Output of a DFT surrogate for real and hypothetical materials (not first-principles results):

At the ML-DFT (r2SCAN) level, the (101) As1 In1 O4 surface in I41/amd, no. 141 shows an ionization energy of 7.46 eV.
According to ML-DFT (r2SCAN), a film of V3Os on a-Al2O3 (remark: a learned potential made the glass) has an unrelaxed work of separation of 2.79 J/m2.
At the ML-r2SCAN+rVV10 level, Te1 Ti1 in P4/nmm, no. 129 shows a formation energy from the elements of -0.79 eV/atom.
At the ML-DFT (r2SCAN) level, the (021) La4 O12 Zr3 surface in P-1, no. 2 (from the bulk band edges) shows an ionization energy of 5.98 eV.
According to ML-r2SCAN+rVV10, Hf(0001) on C(110) (diamond structure) (remark: this method failed a lab check) has a separation work of 5.67 J/m2.
At the ML-r2SCAN+rVV10 level, a Td-MoTe2 contact to monolayer α-In2Se3 (octahedral In down) shows an unrelaxed work of separation W_sep of 0.27 J/m2.
According to ML-HSE06 + spin-orbit coupling, Si0.53125Ge0.46875/Si0.46875Ge0.53125 on GaAs(110) (remark: this method failed a lab check) has a VBO (Si0.53125Ge0.46875 relative to Si0.46875Ge0.53125) of -0.03 eV.
According to ML-r2SCAN with hybrid band edges, the a-Ti0.9Zr0.1O2/monolayer WS2 insulator-semiconductor interface (remark: a learned potential made the glass; this method failed a lab check) has a conduction band offset (Ti0.9Zr0.1O2 relative to WS2) of 0.06 eV.